Estimates from a network trained on simulations (not calculations):

At the ML-r2SCAN level, CdGe₂O₇Rb₄ in P1̄, No. 2 shows a m_h* of 10.6 m_e.
At the ML-r2SCAN+rVV10 level, CaMo2O5(SeO3)2 in P-1 shows a m_h* of 3.4 m_e.
At the ML-r2SCAN level, FO₃SrV in P2₁/m, No. 11 shows a m_h* of 4.7 m_e.
At the ML-r2SCAN+rVV10 level, AlAs₂LiRb₂ in Ibam, No. 72 shows a m_h* of 1.08 m_e.
According to ML-r2SCAN, Sn2OBrF in Cmme has a m_h* of 0.98 m_e.
According to ML-r2SCAN, Al₂Cs₂O₇Sb₂ in P3̄m1, No. 164 has a m_h* of 7.3 m_e.
According to ML-r2SCAN+rVV10, Cl₁₅K₃PbZr₆ in C2/c, No. 15 has a m_h* of 4.1 m_e.
At the ML-r2SCAN+rVV10 level, C₇H₅ZnN₄S in P2₁/c, No. 14 shows a m_h* of 7.3 m_e.
At the ML-r2SCAN+rVV10 level, Fr2CsH7F14 in Imm2 shows a m_h* of 24.6 m_e.
According to ML-r2SCAN+rVV10, Ca₃OSi in Pnma, No. 62 has a m_h* of 0.210 m_e.
At the ML-r2SCAN level, Cs3P7 in Cm shows a m_h* of 7.0 m_e.
According to ML-r2SCAN+rVV10, AuSbCl6 in P-1 has a m_h* of 3.3 m_e.
At the ML-r2SCAN+rVV10 level, ClO₄PSn₂ in P2₁, No. 4 shows a m_h* of 1.25 m_e.
According to ML-r2SCAN, Cs₂Zn(VO₄)₂·6H₂O in P2₁/c, No. 14 has a m_h* of 11.9 m_e.
According to ML-r2SCAN, K₂Na₂S₄Ti in P6₃/mmc, No. 194 has a m_h* of 1.69 m_e.
According to ML-r2SCAN+rVV10, C16H20Mo6N6O22Mg in P-1 has a m_h* of 11.1 m_e.